Estimates, from a fitted model

For each compound: ML-estimated forbidden gap [electron-volts]; ML-estimated high-frequency relative permittivity; ML-estimated thermal conductivity λ [W/(m K)]
Rb0.02Cs0.98BO2: 5.49 2.35 1.54
KLaZrS4: 2.44 5.4 1.44
LaCoS3 (No. 167): 0.43 10.9 1.85
Zr2HN3: 2.49 7.6 7.6
tellurium monoxide (TeO): 2.18 7.5 4.32
HoFe0.62Cr0.38O3: 1.89 4.97 3.31
Cd0.15Zn0.85SnO3: 3.53 3.90 4.98
MgGe0.8Si0.2O3: 5.82 2.99 4.18
GaC0.01N0.99: 3.33 5.1 114
Ni1.4Si1.6S4: 1.52 7.1 5.1
CsLu0.8Hg0.2W2O8: 3.86 4.03 1.78
PbS0.02W0.98O4: 4.16 4.58 1.58
LiSi2: 0.77 13.7 12.3
Rb3NaGe3Se8: 2.24 4.61 0.61
Ba2GdLuTe5: 1.28 7.4 0.68
Rb3In2I9: 2.41 3.87 0.360
Sc2ZnO4: 5.06 3.79 8.7
FeDySe3: 0.58 11.3 1.32
Co0.65Ni0.35O3Ti: 2.22 5.0 3.25
Ba2CdSb2: 0.75 10.7 0.82
CsNb0.24Au2.76S2: 2.16 5.8 0.465
GaBiSeO6: 3.63 4.76 3.58
Cs6Ho21Te34Br: 1.22 6.7 0.84
Pb0.34Sr0.06Ca0.3Ba0.3MoO4: 3.51 4.15 1.81
InSc4YS9: 1.88 6.9 1.66
CsCeS3: 2.26 5.2 1.25
Li2NdTlS3: 2.34 6.0 1.10
HoErO3: 5.79 3.79 2.96
FeInO4Sr: 2.19 4.54 4.22
Li0.6Na2.4P (No. 194): 1.54 5.8 2.03
Eu2ZnGe2Se6O: 1.98 6.1 1.02
Cd0.7Hg0.3O: 2.14 5.1 3.86